Neural-network predictions for possibly hypothetical materials:

formula; symmetry; system; theory; remark; ε(0/-1) − E_v [eV]
tetragonal Ag1 Ba1 Cl1 Te1; P4/nmm; point defect Te(Cl); ML-HSE; further charges may be stable; 0.28
orthorhombic Ba1 O9 Ti4; Pmmn; point defect H(i); ML-HSE; further charges may be stable; 4.20
AlTaO4; I41md; C on O's site; ML-HSE; further charges may be stable; 2.48
Zn2SnSiAs4; I-4; Li on Zn's site; ML-HSE; further charges may be stable; 0.02
monoclinic Cu2 Mg1 S1 Si1 Te3; Cm; point defect Co(Mg); ML-DD-RSH-CAM; further charges may be stable; 1.40
trigonal Bi1 I3; P-31m; point defect Se(I); ML-r²SCAN+rVV10 with HSE06 band edges; further charges may be stable; 0.91
rhombohedral In1 O6 Y3; R-3; point defect H(O); ML-r²SCAN with HSE06 band edges; further charges may be stable; 4.23
monoclinic Al2 In1 Sb3; Cc; point defect Mn(In); ML-HSE; further charges may be stable; 0.06
cubic Ga1 P1; F-43m; point defect Si(P); ML-HSE; further charges may be stable; 0.21
KNO3; R3c; Na on K's site; ML-HSE; further charges may be stable; 5.07
hexagonal B1 N1; P6_3/mmc; point defect Si(B); ML-PBE0; further charges may be stable; 4.02
tetragonal ordered Hg0.25Cd0.75Te; P-4m2; point defect Ni(Hg); ML-r²SCAN+rVV10 with HSE06 band edges; further charges may be stable; 0.97
monoclinic Bi1 P1 Sr2 Zn1; P2_1/m; point defect C(Bi); ML-DD-RSH-CAM; further charges may be stable; 0.07
orthorhombic O6 W1 Y2; Pmn2_1; point defect Y(W); ML-r²SCAN with HSE06 band edges; further charges may be stable; 1.35
monoclinic Cd2 S1 Se2 Zn1; Cm; point defect S(i); ML-r²SCAN+rVV10 with HSE06 band edges; further charges may be stable; 1.84
orthorhombic In1 Lu1 O3; Ibca; point defect Ce(Lu); ML-r²SCAN with HSE06 band edges; further charges may be stable; 4.13